Estimated by a model fitted to DFT

Q: What does surrogate HSE06 give for a phosphorus–cobalt defect pair (P(Al)–Co(i)) in wurtzite aluminum nitride?
A: The binding energy (positive if they attract) (P_Al(0) + Co_i(+1) → P_Al–Co_i(+1)) is 1.25 eV.